Throughout this document, values are a machine-learned model's estimates of what the named functional would produce, not calculations or measurements. Some random noise has been added.

The predicted best-site segregation energy (interface minus semiconductor interior) for one Ag atom in an interstitial position at the interface that Ge(001) forms with WSi2 (remark: an idealized interface), using ML-estimated r2SCAN, is about -1.4 eV.
The ML-estimated r2SCAN value of the segregation energy (best interface site versus semiconductor bulk, negative values favour pile-up) for the HfOs/Si(110) interface with a single Na interstitial (remark: an idealized interface) is about -1.0 eV.
In the ML-estimated r2SCAN description of the Mo interstitial sitting between the Pd (fcc) film and the Si(001) surface (remark: an idealized interface), the segregation energy per dopant atom is -2.5 eV.
For the dopant segregation energy of interstitial Ta at the interface between amorphous HfO2 and Si(001) (remark: an idealized interface; a learned potential made the glass), ML-estimated r2SCAN yields 0.0 eV.
Property: bulk-to-interface segregation energy; system: a single C interstitial at the boundary between Si(110) and a film of GdSi2 (remark: an idealized interface); ML-estimated r2SCAN value: -1.92 eV.
The predicted best-site segregation energy (interface minus semiconductor interior) for a single Sn atom replacing Ge sitting between the NiGa (CsCl type) film and the Ge(001) surface (remark: an idealized interface), using ML-estimated r2SCAN, is -0.1 eV.
For the dopant segregation energy (best interface site relative to the semiconductor interior, negative if the interface is preferred) of an interface between Sr (fcc) and Si(110) containing Cr at an interstitial site (remark: an idealized interface), ML-estimated r2SCAN yields -1.56 eV.
The interfacial segregation energy for Co at an interstitial site at the Si(001) face beneath a layer of ScNi2Ga (remark: an idealized interface), according to ML-estimated r2SCAN, is -1.7 eV.
In the case of Ag at an interstitial site at the interface of Bi on Ge(111) (remark: an idealized interface), the interface segregation energy from ML-estimated r2SCAN is about -1.5 eV.
For reference, the ML-estimated r2SCAN energy of segregation (dopant at the optimal interface site minus dopant in the semiconductor) for an interface between Mo3Ga (relaxed from COD 4003990) and Si(110) containing an interstitial Ni atom (remark: an idealized interface) is -2.17 eV.
The best-site segregation energy (interface minus semiconductor interior) that ML-estimated r2SCAN assigns to an interface between Gd5Si3 and Ge(111) containing one Sc atom in an interstitial position (remark: an idealized interface) is about -2.5 eV.
Result for interstitial F at the boundary between SiGe(110) and a film of Tl (remark: an idealized interface), ML-estimated r2SCAN level, minimum segregation energy (interface minus semiconductor interior, at the most favourable site): about -2.02 eV.
The ML-estimated r2SCAN result for the segregation energy of an extra Ta atom between lattice sites located at the Ge(110)/Fe boundary (remark: an idealized interface) is -3.3 eV.
When a single Mg atom replacing Si at the interface of ZrSi (FeB type) on Si(110) (remark: an idealized interface) is treated with ML-estimated r2SCAN, the solute segregation energy (energy with the dopant at its preferred interface site less that with it in the semiconductor) is about -2.4 eV.
For interstitial N in the interfacial region of Nb3Ga2 (relaxed from COD 1523839)/SiGe(110) (remark: an idealized interface), ML-estimated r2SCAN gives the dopant segregation energy (best interface site relative to the semiconductor interior, negative if the interface is preferred) as about -2.4 eV.
For a single Ge atom replacing Si at the interface that Si(110) forms with Nb3Rh (relaxed from COD 1538197) (remark: an idealized interface), ML-estimated r2SCAN gives the segregation energy (final minus initial energy as the dopant leaves the semiconductor interior for the best interface site) as about -0.1 eV.
System: an interface between NiP and Si(110) containing one Ru atom in an interstitial position (remark: an idealized interface); functional: ML-estimated r2SCAN; bulk-to-interface segregation energy: about -1.6 eV.
